Properties predicted by machine learning for real and hypothetical materials (not simulated directly):

C4P2F12 in Cc
functional: ML-DFT-r2SCAN
r2SCAN E_g w/o SOC: 4.79 eV

C13H9Cu2N3O4 in Pc
functional: ML-DFT-r2SCAN
r2SCAN E_g w/o SOC: 1.43 eV

LiCeAuS4 in Imma
functional: ML-DFT-r2SCAN
r2SCAN E_g w/o SOC: 0.60 eV

C11H9CuIN3O in P-1
functional: ML-DFT-r2SCAN
r2SCAN E_g w/o SOC: 1.27 eV

Cs2NaLaF6 in P21/c
functional: ML-DFT-r2SCAN
r2SCAN E_g w/o SOC: 7.58 eV

MgZr4N6 in Cmcm
functional: ML-DFT-r2SCAN
r2SCAN E_g w/o SOC: 0.90 eV

Fr2SnPdF8 in Amm2
functional: ML-DFT-r2SCAN
r2SCAN E_g w/o SOC: 2.16 eV

LiCa3SiS3 in I-43m
functional: ML-DFT-r2SCAN
r2SCAN E_g w/o SOC: 1.77 eV

Gd2SbF11 in Ibam
functional: ML-DFT-r2SCAN
r2SCAN E_g w/o SOC: 4.98 eV

Mg5Ga6O14 in Pbcm
functional: ML-DFT-r2SCAN
r2SCAN E_g w/o SOC: 3.51 eV

C16H14CuIP2S3 in P-1
functional: ML-DFT-r2SCAN
r2SCAN E_g w/o SOC: 2.16 eV

RbCsAgCl3 in P21/m
functional: ML-DFT-r2SCAN
r2SCAN E_g w/o SOC: 3.25 eV

MgPtTeO6 in P6322
functional: ML-DFT-r2SCAN
r2SCAN E_g w/o SOC: 2.58 eV

CuTlVS3 in C2221
functional: ML-DFT-r2SCAN
r2SCAN E_g w/o SOC: 0.59 eV

C4H5LiO2 in C2/c
functional: ML-DFT-r2SCAN
r2SCAN E_g w/o SOC: 4.00 eV

C10H10Br2CdO2S2 in Fdd2
functional: ML-DFT-r2SCAN
r2SCAN E_g w/o SOC: 3.14 eV